Rough figures, taken from calculations and perturbed at random

approximate HSE06 run on HfO2 in Pca21, nearest-neighbor pair of N substituting for O and C in place of one O atom finished: -1/-3 thermodynamic level (from VBM) = 3.95 eV
approximate HSE06 run on bixbyite Sc2O3, Zr-on-Sc substitution and the N_O substitutional defect side by side finished: transition level for 0/-2 relative to the VBM = 5.84 eV